Properties predicted by machine learning

According to ML-r2SCAN+rVV10, sodium iridium selenide (NaIrSe$_{2}$) in P6$_{3}$/mmc, No. 194 has a gap to the next-higher conduction band of 0.5 eV.
At the ML-r2SCAN meta-GGA level, Ca$_{4}$GeTe$_{2}$ in Cmcm, No. 63 shows a mass density of 3.7 g/cc.
According to ML-r2SCAN + SOC, potassium strontium gallium oxide (KSrGaO$_{3}$) in P6$_{3}$/mmc, No. 194 has a conduction-band spin-splitting constant α of 0.000 eV Å.
According to ML-r2SCAN meta-GGA, ScRu2Zn2C in P4/mmm has a Poisson ratio (ν) of 0.29.
According to ML-r2SCAN+rVV10 shifted to the HSE06 gap, GeAs4Te7 in P-3m1 has a n$_{∞}$ of 5.6.
At the ML-r2SCAN meta-GGA level, As$_{2}$PtRu$_{3}$ in P2$_{1}$2$_{1}$2$_{1}$, No. 19 shows a phonon free energy F$_{ph}$(1000 K) of -382 meV per atom.
According to ML-r2SCAN meta-GGA, CrRhIn in P-62m has a min. plasma freq. of 2.3 eV.
According to ML-r2SCAN meta-GGA, ZrPtZn intermetallic in P$\bar{6}$2m, No. 189 has an imaginary part of the interband dielectric function at 1.25 eV of 18.
At the ML-r2SCAN meta-GGA level, GdRhO3 in Pnma (at 300 K) shows a tunnelling contribution as a percentage of thermal conductivity of 6.
At the ML-r2SCAN+rVV10 shifted to the HSE06 gap level, Ca$_{3}$In$_{8}$Mg$_{3}$Se$_{6}$Te$_{12}$ in I422, No. 97 shows an ideal solar cell efficiency η (thickness L = 0.5 μm, direct absorption) of 21 %.
At the ML-r2SCAN meta-GGA level, PdSnRuIn in F-43m shows an imaginary part of the interband dielectric function at 3 eV of 10.
At the ML-r2SCAN+rVV10 and r2SCAN level, GaInSSi in Pmmm, No. 47 shows an E$_{b}$ (hole polaron) of 12 meV.
According to ML-r2SCAN meta-GGA, Ca$_{2}$Pd$_{3}$ intermetallic in Cmce, No. 64 has an imaginary part of the interband dielectric function at 1.5 eV of 17.
According to ML-r2SCAN + SOC, Rb2TlAs in P21/m has a r²SCAN bandgap including SOC of 0.5 eV.
According to ML-r2SCAN meta-GGA, silver(I) tetrafluoroborate in P2$_{1}$/c, No. 14 has an estimated volume deformation potential of the band gap a$_{V}$ of 0.2 eV.
According to ML-r2SCAN + SOC, Er6NiI10 in P-1 has a conduction-band spin-splitting constant α of 0.000 eV Å.
At the ML-r2SCAN + SOC level, lanthanum yttrium bismuth oxide (LaYBi$_{2}$O$_{6}$) in Pm, No. 6 shows a conduction-band spin-splitting constant α of 0.839 eV Å.
According to ML-HSE06 + SOC, the InAs$_{0.9375}$P$_{0.0625}$/Zn$_{0.9375}$Mg$_{0.0625}$Se heterojunction, (110) orientation, at the in-plane lattice constant of InP has an estimated bandgap of the second layer of 1.9 eV.
At the ML-r2SCAN meta-GGA level, the O$_{6}$PtTeZn (10$\bar{1}$2) surface in P$\bar{3}$1c, No. 163 shows a tensile surface stress τ averaged over in-plane directions of 1.2 N/m.
According to ML-r2SCAN+U, magnesium nickel oxide (MgNi$_{3}$O$_{4}$) in P6$_{3}$mc, No. 186 has a J$_{s}$ of 0.00 T.
At the ML-r2SCAN meta-GGA level, molybdenum magnesium selenide (MoMgSe) in P2$_{1}$/m, No. 11 shows a mass density of 5.7 g/cc.
At the ML-r2SCAN meta-GGA level, As$_{2}$Ca$_{2}$P$_{3}$Pd$_{6}$ in I4/mmm, No. 139 shows an imaginary part of the interband dielectric function at 1.25 eV of 16.
According to ML-r2SCAN+rVV10 shifted to the HSE06 gap, AcLaDy2Cl4O4 in Cc has a n$_{∞}$ of 1.9.
According to ML-r2SCAN shifted to the HSE06 gap, zinc strontium iridium oxide (ZnSr$_{3}$IrO$_{6}$) in C2/c, No. 15 has a direct-transition absorption coefficient α(589 nm) of 11 per μm.